Estimates from a network trained on simulations for real and hypothetical materials.

formula & symmetry & system & theory & remark & ε(+/0) − E$_v$ [eV] \\
\hline
Ag$_3$NbSe$_2$S$_2$ & Cmm2 & tungsten atom occupying a niobium lattice site (W$_\text{Nb}$) & ML-r2SCAN+rVV10 with HSE06 band edges & further charges may be stable & 1.09 \\
BiSbSe$_2$S$_2$ & Cmc2$_1$ & antimony-on-bismuth antisite (Sb$_\text{Bi}$) & ML-r2SCAN with HSE06 band edges & further charges may be stable & 0.39 \\
Ba$_9$Si$_2$Sb$_4$P$_{12}$ & C2/m & vacancy on the phosphorus sublattice (V$_\text{P}$) & ML-DD-RSH-CAM & further charges may be stable & 1.22 \\
Cu6TaNbSe8 & F-43m & C on Se's site & ML-DD-RSH-CAM & further charges may be stable & 0.67 \\
Gd2O3 & R-3 & Gd vacancy & ML-HSE06 & further charges may be stable & 0.93 \\
Bi$_7$Nb$_3$O$_{18}$ & P1 & chlorine atom occupying an oxygen lattice site (Cl$_\text{O}$) & ML-HSE06 & further charges may be stable & 2.93 \\
Zn$_4$Se$_3$S & R3m & sulfur interstitial (S$_\text{i}$) & ML-r2SCAN with HSE06 band edges & further charges may be stable & 0.24 \\
NaMnO & I4/mmm & F on O's site & ML-HSE06 & further charges may be stable & 1.37 \\
La(N$_3$)$_2$ & P2$_1$/m & sulfur atom occupying a nitrogen lattice site (S$_\text{N}$) & ML-r2SCAN with HSE06 band edges & further charges may be stable & 1.69 \\
PbZrO3 & I4/m & interstitial Pb & ML-HSE06 & further charges may be stable & 2.76 \\
Cd2SeS & P-4m2 & Ho on Cd's site & ML-HSE06 & further charges may be stable; 4f levels left out & 1.73 \\
LiBaAs & P-6m2 & molybdenum atom occupying an arsenic lattice site (Mo$_\text{As}$) & ML-HSE06 & further charges may be stable & 0.52 \\